Compound; Method; Remark; Ideal work of separation [J/m²]
interface between Zr(0001) and Si-terminated W5Si3-type W₅Si₃(110); ML-r2SCAN+rVV10; this method failed a lab check; 4.00
interface between Sb(0001) and Sn-terminated orthorhombic perovskite-type CaSnO₃(010); ML-r2SCAN+rVV10; this method failed a lab check; 0.57
Sn(100) on GaN(11−20) (wurtzite structure); ML-r2SCAN+rVV10; this method failed a lab check; 1.10
interface between Rh(001) and TiSi₂(001) (C49 type); ML-r2SCAN+rVV10; this method failed a lab check; 5.43
interface between Zn(0001) and orthorhombic perovskite-type CaTiO₃(100); ML-r2SCAN+rVV10; this method failed a lab check; 0.64
Pt3Sn(111) on Nb2O5(111) (B-type pentoxide structure); ML-r2SCAN+rVV10; this method failed a lab check; 0.85
interface between Sb(0001) and B-terminated aluminium diboride-type AlB₂(101̄4); ML-r2SCAN+rVV10; this method failed a lab check; 0.79
Pd(111) on Co-ended CoSi(111) (FeSi structure); ML-r2SCAN+rVV10; this method failed a lab check; 3.85